Estimated by a model fitted to DFT

ML-predicted r²SCAN+rVV10 gives a film of Fm$\bar{3}$m Pd(100) on P4$_{1}$32 Nb$_{3}$Al$_{2}$C(100) an interfacial work of separation of 4.6 J/m².
ML-predicted r²SCAN+rVV10 gives a film of Fm$\bar{3}$m Co(111) on C2/m Nb$_{6}$C$_{5}$(11$\bar{1}$) an interfacial work of separation of 3.51 J/m².
ML-predicted r²SCAN+rVV10 predicts that a film of Immm Nb$_{3}$B$_{4}$(001) on Pm$\bar{3}$m LuMg(111) has an interfacial work of separation of 3.23 J/m².
ML-predicted r²SCAN+rVV10 gives a film of Fm$\bar{3}$m ScSb(100) on P4$_{2}$/mnm MgSb$_{2}$O$_{6}$(001) (remark: this method failed a lab check: work of separation) an interfacial work of separation of 2.5 J/m².
ML-predicted r²SCAN+rVV10 predicts that a film of P4/mmm TaRu(110) on Pm$\bar{3}$m BaSnO$_{3}$(110) (remark: this method failed a lab check: work of separation) has an interfacial work of separation of 3 J/m².
ML-predicted r²SCAN+rVV10 predicts that a film of Ibam Ti$_{6}$Ge$_{5}$(011) on P6$_{3}$/mmc Zr$_{2}$InN(10$\bar{1}$0) has an interfacial work of separation of 2.31 J/m².
ML-predicted r²SCAN+rVV10 gives a film of P6$_{3}$/m LaBr$_{3}$(10$\bar{1}$0) on R$\bar{3}$m CsICl$_{2}$(12$\bar{3}$2) an interfacial work of separation of 0.2 J/m².
ML-predicted r²SCAN+rVV10 predicts that a film of Fd$\bar{3}$m PrPt$_{2}$(111) on P2$_{1}$/c MoO$_{2}$(10$\bar{1}$) has an interfacial work of separation of 2.99 J/m².
ML-predicted r²SCAN+rVV10 predicts that Fm-3m Pb(100) on P63/mmc Ru(10-11) has an interfacial work of separation of 2.71 J/m².
ML-predicted r²SCAN+rVV10 gives P42/n Nb3Si(110) on Pbcn W2C(010) an interfacial work of separation of 5.78 J/m².
ML-predicted r²SCAN+rVV10 gives Im-3m Ta(110) on C2/c GdNbO4(010) (remark: this method failed a lab check: work of separation) an interfacial work of separation of 1.91 J/m².
ML-predicted r²SCAN+rVV10 gives P63/mmc NbSe2(0001) on P63/mcm Sc5Ge3(0001) an interfacial work of separation of 2.23 J/m².
ML-predicted r²SCAN+rVV10 gives Y(0001)/Sr-terminated SrZrO$_{3}$(010) (remark: this method failed a lab check: a work of adhesion's change between two substrates) an interfacial work of separation of 1.48 J/m².
ML-predicted r²SCAN+rVV10 predicts that a film of R$\bar{3}$m PtCoO$_{2}$(0001) on Pm$\bar{3}$m TiRu(110) has an interfacial work of separation of 6.96 J/m².
ML-predicted r²SCAN+rVV10 predicts that a film of I4/mmm Pt$_{2}$Si(101) on P6$_{3}$/mmc Cd(0001) has an interfacial work of separation of 2.08 J/m².
ML-predicted r²SCAN+rVV10 gives a film of P4$_{2}$/mnm TiO$_{2}$(100) on P4/nmm NdOBr(001) an interfacial work of separation of 0.24 J/m².